ML-HSE gives glassy Sr–Ga–Se (38 at.% Sr, 11 at.% Ga and 51 at.% Se) (remark: a learned potential made the glass) a predicted bandgap without tail states of 2.94 eV.
ML-HSE predicts that glassy AlSiLaON (18 at.% Al, 11.9 at.% Si, 11.1 at.% La, 42.5 at.% O and 16.5 at.% N) (remark: a learned potential made the glass) has a predicted bandgap energy with band tails included of 4.14 eV.
ML-r²SCAN+D3 predicts that glassy Ge–As–Se (24 at.% Ge, 27 at.% As and 49 at.% Se) (remark: a learned potential made the glass) has a predicted bandgap without tail states of 1.53 eV.
ML-HSE predicts that amorphous Al57Ta27Mg16 oxide (remark: a learned potential made the glass) has a predicted bandgap energy with band tails included of 5.08 eV.
ML-HSE predicts that glassy YSiAlON (22.8 at.% Y, 13.9 at.% Si, 1.9 at.% Al, 54 at.% O and 7.4 at.% N) (remark: a learned potential made the glass) has a predicted bandgap energy with band tails included of 4.68 eV.
ML-HSE predicts that amorphous Ge42Y34La24 oxynitride with 18% N (remark: a learned potential made the glass) has a predicted bandgap energy with band tails included of 4.06 eV.
ML-HSE predicts that amorphous Si59Al34Sc7 oxide (remark: a learned potential made the glass) has a predicted bandgap energy with band tails included of 5.70 eV.
ML-r²SCAN predicts that glassy SiYSrON (31.9 at.% Si, 5 at.% Y, 1.5 at.% Sr, 39.4 at.% O and 22.2 at.% N) (remark: a learned potential made the glass) has a predicted bandgap energy with band tails included of 3.54 eV.
ML-HSE predicts that amorphous S92Ta8 oxide (remark: a learned potential made the glass) has a predicted bandgap energy with band tails included of 4.96 eV.
ML-HSE gives amorphous Sb59Ti41 oxynitride with 33% N (remark: a learned potential made the glass) a predicted bandgap energy with band tails included of 2.62 eV.
ML-HSE gives amorphous Se92Al8 oxide (remark: a learned potential made the glass) a predicted bandgap energy with band tails included of 4.27 eV.
ML-r²SCAN predicts that glassy silicon yttrium oxide (Y/(Si+Y) = 0.19) (remark: a learned potential made the glass) has a predicted bandgap energy with band tails included of 4.83 eV.
ML-r²SCAN predicts that glassy strontium aluminum silicon oxide (Al/(Sr+Al+Si) = 0.13, Si/(Sr+Al+Si) = 0.09) (remark: a learned potential made the glass) has a predicted bandgap energy with band tails included of 3.24 eV.
ML-r²SCAN+D3 gives amorphous Ge18Ga11Si43S28 (remark: a learned potential made the glass) a predicted bandgap without tail states of 1.62 eV.
ML-HSE predicts that glassy magnesium aluminum titanium silicon oxide (Al/(Mg+Al+Ti+Si) = 0.38, Ti/(Mg+Al+Ti+Si) = 0.05, Si/(Mg+Al+Ti+Si) = 0.03) (remark: a learned potential made the glass) has a predicted bandgap energy with band tails included of 4.71 eV.
ML-HSE predicts that glassy SiSrON (33.6 at.% Si, 5 at.% Sr, 39.9 at.% O and 21.5 at.% N) (remark: a learned potential made the glass) has a predicted bandgap energy with band tails included of 4.36 eV.
ML-HSE predicts that amorphous Y58Si35Ta7 oxynitride with 14% N (remark: a learned potential made the glass) has a predicted bandgap energy with band tails included of 4.53 eV.
ML-HSE predicts that amorphous Si65Ti35 oxynitride with 32% N (remark: a learned potential made the glass) has a predicted bandgap energy with band tails included of 3.00 eV.
ML-r²SCAN+D3 gives glassy As–Sb–Se–S (22 at.% As, 8 at.% Sb, 10 at.% Se and 60 at.% S) (remark: a learned potential made the glass) a predicted bandgap without tail states of 1.81 eV.
ML-HSE gives glassy YON (41.5 at.% Y, 50.9 at.% O and 7.6 at.% N) (remark: a learned potential made the glass) a predicted bandgap energy with band tails included of 3.60 eV.
ML-r²SCAN predicts that glassy silicon lanthanum aluminum oxide (La/(Si+La+Al) = 0.28, Al/(Si+La+Al) = 0.14) (remark: a learned potential made the glass) has a predicted bandgap energy with band tails included of 4.48 eV.
ML-r²SCAN+D3 gives glassy As–Te–Se (25 at.% As, 35 at.% Te and 40 at.% Se) (remark: a learned potential made the glass) a predicted bandgap without tail states of 1.23 eV.
ML-r²SCAN+D3 predicts that amorphous Si13As9Se39Te39 (remark: a learned potential made the glass) has a predicted bandgap without tail states of 1.33 eV.
ML-HSE gives glassy Sb–Se (16 at.% Sb and 84 at.% Se) (remark: a learned potential made the glass) a predicted bandgap without tail states of 1.65 eV.